# Properties predicted by machine learning for known or invented materials

ditungsten boride–germanium(001) interface by ML-r2SCAN with HSE06 band edges (remark: this method failed a lab check) -> EF − Ev at the interface 0.09 eV
Cd2Ge2Sb3P (space group C2) by ML-r2SCAN+rVV10 and r2SCAN -> unsigned hydrostatic piezo coefficient dh 0.64 pC/N
Rb2La2OTe3 (space group No. 156) by ML-r2SCAN+rVV10 -> electron effective mass for density of states calculations 1.46 mₑ
RbLiThO3 (space group No. 63) by ML-r2SCAN shifted to the HSE06 gap -> index of refraction at 589 nm 1.81
Ra3Ir3AuO10 (space group No. 143) by ML-r2SCAN -> largest sphere-integrated spin magnetic moment 0.36 Bohr magnetons
Ba2SbAs (space group No. 8) by ML-r2SCAN+rVV10 -> bulk modulus under hydrostatic loading 32 GPa
Y3CrO6 (space group No. 9) by ML-r2SCAN+U and HSE06 -> optical index n 1.98
BeCu13Ge3Au3 (space group No. 146) by ML-r2SCAN -> maximum on-site magnetic moment 0.205 Bohr magnetons